According to ML-r²SCAN, amorphous silicon magnesium oxynitride (Mg/(Si+Mg) = 0.44, N/(N+O) = 0.4) (remark: a learned potential made the glass) has a zero-frequency dielectric constant of 8.6.